* Ba₄Nb₂O₉ in P2₁/c: ML-r²SCAN (remark: without LO-TO splitting) top zone-centre optical mode 793 1/cm
* Bi₂MnSnS₆ in R3: ML-r2SCAN+rVV10 (remark: without LO-TO splitting) top zone-centre optical mode 315 1/cm
* MgV2O3 in P-3m1: ML-r2SCAN+U (remark: without LO-TO splitting) top zone-centre optical mode 564 1/cm
* AsNF in P-3m1: ML-r2SCAN+rVV10 (remark: without LO-TO splitting) top zone-centre optical mode 1385 1/cm
* AgGaP2Se6 in C2: ML-r2SCAN+rVV10 (remark: without LO-TO splitting) top zone-centre optical mode 462 1/cm
* Tl₂WSe₄ in I4̄2m: ML-r2SCAN+rVV10 (remark: without LO-TO splitting) top zone-centre optical mode 304 1/cm
* Ti₆IrCu in Ima2: ML-r²SCAN (remark: without LO-TO splitting) top zone-centre optical mode 311 1/cm
* Ca₁₆RuSi₇O₃₂ in Cm: ML-r²SCAN (remark: without LO-TO splitting) top zone-centre optical mode 1023 1/cm
* Lu4Zn5Si6Pb6O29 in Fmm2: ML-r²SCAN (remark: without LO-TO splitting) top zone-centre optical mode 1003 1/cm
* Na3Ga2BSe6 in I-4: ML-r²SCAN (remark: without LO-TO splitting) top zone-centre optical mode 534 1/cm
* Rh₁₃Se₃ in P2/m: ML-r²SCAN (remark: without LO-TO splitting) top zone-centre optical mode 256 1/cm
* ZnMnAl4S8 in C2: ML-r²SCAN (remark: without LO-TO splitting) top zone-centre optical mode 463 1/cm
* Rb₂WCl₂F₄ in C2/m: ML-r2SCAN+U (remark: without LO-TO splitting) top zone-centre optical mode 571 1/cm
* Cu₄Co₃GaO₈ in R3̄m: ML-r2SCAN+U (remark: without LO-TO splitting) top zone-centre optical mode 727 1/cm
* NaCuCdSnTe4 in I-4: ML-r2SCAN+rVV10 (remark: without LO-TO splitting) top zone-centre optical mode 202 1/cm
* scheelite lithium yttrium fluoride: ML-r2SCAN0 (remark: without LO-TO splitting) top zone-centre optical mode 522 1/cm
* In₃CrO₆ in R3̄: ML-r2SCAN+U (remark: without LO-TO splitting) top zone-centre optical mode 657 1/cm
* MnTlCoF₅ in P4/mmm: ML-r2SCAN+U (remark: without LO-TO splitting) top zone-centre optical mode 488 1/cm
* HfZr₆Ti₂Ir₃O₂₄ in P2/c: ML-HSE (remark: without LO-TO splitting) top zone-centre optical mode 811 1/cm
* GaAsS₄ in I4̄: ML-r2SCAN+rVV10 (remark: without LO-TO splitting) top zone-centre optical mode 420 1/cm
* AgSeO₃ in P1̄: ML-r2SCAN+rVV10 (remark: without LO-TO splitting) top zone-centre optical mode 830 1/cm
* MgCoCrO₄ in Imma: ML-r2SCAN+U (remark: without LO-TO splitting) top zone-centre optical mode 688 1/cm
* RuNb₂O₆ in P4₂/mnm: ML-r²SCAN (remark: without LO-TO splitting) top zone-centre optical mode 798 1/cm
* CrV₂O₈ in C2/c: ML-r²SCAN (remark: without LO-TO splitting) top zone-centre optical mode 1113 1/cm